CuZrMg2 (112) (I4/mmm); ML-RPBE; E_ad of O using RPBE -2.43 eV
HgAgAu4Y (112) (I-4m2); ML-RPBE; E_ad of O using RPBE 0.74 eV